According to ML-r²SCAN+U, tetragonal MgMnCr2O8 (No. 119) (T = 300 K) has an isotopically pure lattice thermal conductivity of 2.02 W/(m K).
At the ML-r²SCAN+rVV10 level, BaSrLaAlSe5 (Fmmm) (temperature: 300) shows a mean lattice thermal conductivity with one isotope of each element at 300 K by the Boltzmann equation in r2SCAN of 0.82 W/(m K).
At the ML-r²SCAN+rVV10 level, monoclinic Bi2SrO4 (No. 12) (T = 300 K) shows an isotopically pure lattice thermal conductivity of 3.16 W/(m K).
According to ML-r²SCAN+rVV10, trigonal In2Mg2Se5 (No. 164) has a mean lattice thermal conductivity with one isotope of each element at 300 K by the Boltzmann equation in r2SCAN of 3.4 W/(m K).
According to ML-r²SCAN, monoclinic PtBi2O4 (No. 9) (T = 300 K) has an isotopically pure lattice thermal conductivity of 2.52 W/(m K).
At the ML-r²SCAN level, trigonal Sn2CdBe2As4P2 (No. 143) (T = 300 K) shows an isotopically pure lattice thermal conductivity of 7.9 W/(m K).
At the ML-r²SCAN level, triclinic Ni2CuMg3Ba2O8 (No. 2) shows a mean lattice thermal conductivity with one isotope of each element at 300 K by the Boltzmann equation in r2SCAN of 3.7 W/(m K).
According to ML-r²SCAN+U, rhombohedral IrFe3Sr4F18 (No. 148) (T = 300 K) has an isotopically pure lattice thermal conductivity of 1.15 W/(m K).
According to ML-r²SCAN+rVV10, monoclinic La3CoO6 (No. 7) has a mean lattice thermal conductivity with one isotope of each element at 300 K by the Boltzmann equation in r2SCAN of 2.23 W/(m K).
According to ML-r²SCAN+U, orthorhombic RaNO3 (No. 57) (T = 300 K) has an isotopically pure lattice thermal conductivity of 1.44 W/(m K).
At the ML-r²SCAN+rVV10 level, RbInTeSe (Fmmm) shows a mean lattice thermal conductivity with one isotope of each element at 300 K by the Boltzmann equation in r2SCAN of 0.75 W/(m K).
At the ML-r²SCAN+U level, monoclinic FeCsO2 (No. 3) (T = 300 K) shows an isotopically pure lattice thermal conductivity of 1.54 W/(m K).
According to ML-r²SCAN+rVV10, monoclinic C16H16S2 (No. 14) (T = 300 K) has an isotopically pure lattice thermal conductivity of 1.70 W/(m K).
At the ML-r²SCAN+rVV10 level, orthorhombic Mg3Sr2S5 (No. 36) shows a mean lattice thermal conductivity with one isotope of each element at 300 K by the Boltzmann equation in r2SCAN of 2.06 W/(m K).
At the ML-r²SCAN level, Hf2Si8SnN2O12 (I-42m) shows a mean lattice thermal conductivity with one isotope of each element at 300 K by the Boltzmann equation in r2SCAN of 3.7 W/(m K).
According to ML-r²SCAN, orthorhombic Au4Tl2S3 (No. 59) (temperature: 300) has a mean lattice thermal conductivity with one isotope of each element at 300 K by the Boltzmann equation in r2SCAN of 0.45 W/(m K).